Predictions of a model fitted to DFT for possibly hypothetical materials

Fm-3m Ar(111) on P4/mmm Ca3BN3(110) was studied in ML-r²SCAN+rVV10 with HSE06 band edges, where its valence offset (film less substrate) equals -7.2 eV.
Within ML-r²SCAN+rVV10 with HSE06 band edges, R3m InSe(0001) on R-3c Ga2O3(0001) is found to have a valence offset (film less substrate) of 1.5 eV.
GaAs(110) on top of SrTiN2(001) was studied in ML-r²SCAN+rVV10 with HSE06 band edges, where its valence offset (film less substrate) equals -0.5 eV.
SnF3(110) on top of InGaAs2(112) [zincblende (110)], lattice match 4 was studied in ML-r²SCAN+rVV10 with HSE06 band edges, where its valence offset (film less substrate) equals -2.5 eV.
Within ML-r²SCAN+rVV10 with HSE06 band edges, Cu2GeS3(010) on top of SnO2(101) is found to have a valence offset (film less substrate) of 2.5 eV.
Within ML-r²SCAN+rVV10 with HSE06 band edges, SnS2(0001) on top of LiI(100) is found to have a valence offset (film less substrate) of -1.1 eV.
Within ML-r²SCAN+rVV10 with HSE06 band edges, Pmc21 ScAlN2(100) [wurtzite (11-20)] on R3m GeTe(11-20) is found to have a valence offset (film less substrate) of -2.0 eV.
CaNb2O6(010) on top of Ge2Sb2Te5(0001) was studied in ML-r²SCAN+rVV10 with HSE06 band edges, where its valence offset (film less substrate) equals -3.7 eV.
YOF(0001) on top of Si(110), lattice match 2 was studied in ML-r²SCAN+rVV10 with HSE06 band edges, where its valence offset (film less substrate) equals -3.5 eV.
Within ML-r²SCAN+rVV10 with HSE06 band edges, HfO2(001) [Pbca] on top of InSb(100), lattice match 2 is found to have a valence offset (film less substrate) of -4.6 eV.
CaMg2N2(0001) on top of LaYO3(110) was studied in ML-r²SCAN+rVV10 with HSE06 band edges, where its valence offset (film less substrate) equals 2.4 eV.
Within ML-r²SCAN+rVV10 with HSE06 band edges, BaS(100) on top of Sr2TiO4(001), lattice match 2 is found to have a valence offset (film less substrate) of 0.4 eV.
F-43m AlP(110) on Immm K2PtS2(001) was studied in ML-r²SCAN+rVV10 with HSE06 band edges, where its valence offset (film less substrate) equals -1.6 eV.
Within ML-r²SCAN+rVV10 with HSE06 band edges, Fm-3m ScN(100) on Pm-3m BaZrO3(100) is found to have a valence offset (film less substrate) of 2.2 eV.
Within ML-r²SCAN+rVV10 with HSE06 band edges, KYS2(0001) on top of cubic ZnS(110) is found to have a valence offset (film less substrate) of 3.2 eV.
LiBr(100) on top of RuSi(110) was studied in ML-r²SCAN+rVV10 with HSE06 band edges, where its valence offset (film less substrate) equals -2.6 eV.